Estimates, from a fitted model

For each compound: ML-estimated enthalpy of formation [eV per atom]; ML-estimated thermal conductivity k [W/(m K)]
TiP2 -0.9, 13
La2MnN3 -1.4, 3.8
Zr2Eu -0.04, 10
Pt2LaRbK4S6 -1.3, 1.0
CoFeZr2 -0.33, 23
CuMoH6O7 -1.2, 2.0
HfGeS4 -1.1, 2.1
InPd3 -0.48, 56
Er4Ti(SO)4 -3.0, 1.7
RhSBr -0.59, 8
Ta2Pd3 -0.38, 28
PtCO3 -1.0, 11
Cs2MgF4 -3.4, 1.1
PtSi2 -0.44, 30
BiAg2Yb3Se3I8 -1.1, 0.40
PdLa2 -0.58, 3.7
V0.51Nb1.49SC -0.9, 20
Co0.2Pb0.8S1.95 -0.35, 1.0
Li3TlSe2 -1.1, 1.1
SrBr2O6 -0.8, 1.6
Hf2S3Se12 -0.55, 1.1
Li2S2 -1.1, 2.5
CuSn7O8 -1.4, 2.2
ReSr2H11 -0.32, 2.1